Estimated by a model fitted to DFT

RbSmO2(10-11) covered by YB6(110); estimated r2SCAN+rVV10 (remark: this method failed a lab check: work of separation); W_sep 1.5 J m⁻²
rock salt-structured VN(001)–Au(001) interface; estimated r2SCAN+rVV10 (remark: this method has passed no lab check, and failed one on pairs that react); W_sep 1.6 J m⁻²
molybdenum disilicide-structured WSi2(001)–Cu3Au(111) interface; estimated r2SCAN+rVV10 (remark: this method has passed no lab check, and failed one on pairs that react); W_sep 3.04 J m⁻²
Zr(10-10) covered by tetragonal MoO2(101); estimated r2SCAN+rVV10; W_sep 4.35 J m⁻²
KYS2(10-14) covered by ZnSe2(110); estimated r2SCAN+rVV10; W_sep 0.51 J m⁻²
HfGe2(010) covered by ScRh3(110); estimated r2SCAN+rVV10; W_sep 4.7 J m⁻²
Cmcm NiB(110) on F-43m CdTe(110); estimated r2SCAN+rVV10 (remark: this method failed a lab check: work of separation); W_sep 1.2 J m⁻²
berlinite-structured AlPO4(10−12)–Na(110) interface; estimated r2SCAN+rVV10 (remark: this method failed a lab check: a work of adhesion's change between two substrates); W_sep 0.85 J m⁻²
RbSmO2(10-14) covered by Bi2O2Te(103); estimated r2SCAN+rVV10; W_sep 0.73 J m⁻²
I41/a SrZnF4(001) on Pm-3m LaAlO3(110); estimated r2SCAN+rVV10; W_sep 1.64 J m⁻²
V3B4(112) covered by BaPd(010); estimated r2SCAN+rVV10; W_sep 1.6 J m⁻²
Pmmn RuB2(100) on R-3m Sr2NI(10-14); estimated r2SCAN+rVV10 (remark: this method failed a lab check: work of separation); W_sep 2.12 J m⁻²